Estimates, from a fitted model

Columns: ML-estimated smallest direct gap [electron-volts]; ML-estimated Debye characteristic temperature [K]; ML-estimated bulk modulus [gigapascals]; ML-estimated Young's modulus [GPa]; ML-estimated energy gap [eV]
HoSrTlSe$_3$: 2.4 190 40.2 60 2.0
Al$_{0.918}$Nd$_{0.102}$In$_{1.96}$Ga$_{1.02}$P$_4$: 2.3 360 77 99 2.1
Y$_3$YbO$_6$: 4.0 450 148 181 4.6
IrGe3P3: 1.6 430 129 202 1.3
Cs$_3$P (space group No. 194): 1.0 110 12.9 13.1 1.0
NiGa2Te4: 0.65 190 33.9 47.1 0.56
Mg2Ge0.07Si0.93: 1.7 570 55 107 0.8
Ta$_{0.5}$Hf$_{0.6}$N$_{0.5}$O$_{1.4}$: 2.3 440 235 299 1.9
Ni$_{0.87}$Cr$_{0.13}$WO$_4$ (space group No. 13): 2.8 440 173 189 2.8
Zn$_{0.92}$Cr$_{0.08}$SO$_4$: 4.8 450 67 88 4.3
Ba$_3$Sb$_4$O$_9$: 3.1 240 35.5 53 3.0
Ge$_{0.65}$Sn$_{0.35}$S: 1.4 250 36.7 48.0 1.4
MgY$_2$Dy$_6$Se$_{13}$: 1.8 240 68 79 1.8
WTi$_3$Y$_2$O$_{12}$: 4.1 480 162 167 3.4
W$_2$BiCaO$_8$ (space group No. 2): 3.9 310 93 104 3.4
ReK$_2$P$_2$S$_7$: 2.1 190 16.9 23.7 2.1